Predictions of a model fitted to DFT:

With ML-r2SCAN with HSE06 band edges, we obtain for Ru₂Si on 3C-SiC(001) (remark: this method failed a lab check) an electron barrier of 0.62 eV.

Calculations on TiRe on GaN(101̄0) with ML-r2SCAN with HSE06 band edges (remark: this method failed a lab check) yield an electron barrier of 0.65 eV.

With ML-r2SCAN with HSE06 band edges, we obtain for Mo₂B on Si(111) (remark: this method failed a lab check) an electron barrier of 0.50 eV.

Calculations on MoP on Si(110), with interfacial Al with ML-r2SCAN with HSE06 band edges (remark: this method failed a lab check) yield an electron barrier of 0.46 eV.

Calculations on Ir₂Si on α-Ga₂O₃(0001) with ML-r2SCAN with HSE06 band edges (remark: this method failed a lab check) yield an electron barrier of 0.67 eV.

Calculations on Mg2Er on ZnO(0001) with ML-r2SCAN with HSE06 band edges (remark: this method failed a lab check; 4f levels left out) yield an electron barrier of -0.13 eV.

Calculations on Sc₂Pt on AlGaAs₂(110) with ML-r2SCAN with HSE06 band edges (remark: this method failed a lab check) yield an electron barrier of 0.66 eV.

Calculations on ScCu on F-terminated diamond(001) with ML-r2SCAN with HSE06 band edges (remark: this method failed a lab check) yield an electron barrier of 0.44 eV.

With ML-r2SCAN with HSE06 band edges, we obtain for Nb₃Os on H-terminated diamond(001) (remark: this method failed a lab check) an electron barrier of 4.43 eV.

With ML-r2SCAN with HSE06 band edges, we obtain for Pd₃Sn on Si(110) (remark: this method failed a lab check) an electron barrier of 0.58 eV.

Calculations on Hf₂Ga₃ on GaN(101̄0) with ML-r2SCAN with HSE06 band edges (remark: this method failed a lab check) yield an electron barrier of 0.68 eV.

With ML-r2SCAN with HSE06 band edges, we obtain for Hf2Cu on CdTe(110) (remark: this method failed a lab check) an electron barrier of -0.08 eV.

With ML-r2SCAN with HSE06 band edges, we obtain for PtSb on 3C-SiC(110) (remark: this method failed a lab check) an electron barrier of 0.69 eV.

Calculations on ErS on ZnO(0001̄) with ML-r2SCAN with HSE06 band edges (remark: this method failed a lab check; 4f levels left out) yield an electron barrier of 0.05 eV.

Calculations on PdZn on 6H-SiC(0001) with ML-r2SCAN with HSE06 band edges (remark: this method failed a lab check) yield an electron barrier of 1.43 eV.

With ML-r2SCAN with HSE06 band edges, we obtain for YGe on AlGaAs₂(001) (remark: this method failed a lab check) an electron barrier of 0.63 eV.

Calculations on ZrFe2 on CdSe(0001) with ML-r2SCAN with HSE06 band edges (remark: this method failed a lab check) yield an electron barrier of -0.51 eV.

With ML-r2SCAN with HSE06 band edges, we obtain for Au₂Pb on 3C-SiC(001) (remark: this method failed a lab check) an electron barrier of 0.42 eV.

Calculations on Mo3Os on 6H-SiC(000-1) with ML-r2SCAN with HSE06 band edges (remark: this method failed a lab check) yield an electron barrier of 1.06 eV.

Calculations on Yb₃Ge₅ on O-terminated diamond(001) with ML-r2SCAN with HSE06 band edges (remark: this method failed a lab check) yield an electron barrier of 3.79 eV.

With ML-r2SCAN with HSE06 band edges, we obtain for YGa on ZnO(101̄0) (remark: this method failed a lab check) an electron barrier of -0.34 eV.

With ML-r2SCAN with HSE06 band edges, we obtain for MgIn on Si(001) (remark: this method failed a lab check) an electron barrier of 0.39 eV.

With ML-r2SCAN with HSE06 band edges, we obtain for V₂AlC on Ge(110) (remark: this method failed a lab check) an electron barrier of 0.44 eV.

With ML-r2SCAN with HSE06 band edges, we obtain for Ta₂Co on GaN(0001̄) (remark: this method failed a lab check) an electron barrier of 0.81 eV.

With ML-r2SCAN with HSE06 band edges, we obtain for NbCr₂ on Ge(110) (remark: this method failed a lab check) an electron barrier of 0.52 eV.

With ML-r2SCAN with HSE06 band edges, we obtain for Sr₅Ge₃ on Ga₂AsSb(001) (remark: this method failed a lab check) an electron barrier of 0.02 eV.

Calculations on MgAg on GaN(0001̄) with ML-r2SCAN with HSE06 band edges (remark: this method failed a lab check) yield an electron barrier of 0.83 eV.

With ML-r2SCAN with HSE06 band edges, we obtain for La₃Sn₇ on Ge(001) (remark: this method failed a lab check) an electron barrier of 0.35 eV.

Calculations on VNi₂ on Ga₂AsSb(110) with ML-r2SCAN with HSE06 band edges (remark: this method failed a lab check) yield an electron barrier of 0.05 eV.

Calculations on Ti₂Pd on c-BN(001) with ML-r2SCAN with HSE06 band edges (remark: this method failed a lab check) yield an electron barrier of 3.02 eV.

Calculations on WIr₃ on AlP(110) with ML-r2SCAN with HSE06 band edges (remark: this method failed a lab check) yield an electron barrier of 0.65 eV.

With ML-r2SCAN with HSE06 band edges, we obtain for Ir₂Si on AlAs(110) (remark: this method failed a lab check) an electron barrier of 0.84 eV.